Estimated by a model fitted to DFT

{"compound": "Al2O3", "space_group": "R-3c, No. 167", "system": "lutetium hopping between interstitial positions, corundum, charge state +1", "method": "ML-predicted hybrid DFT (HSE06)", "migration barrier [eV]": 2.51}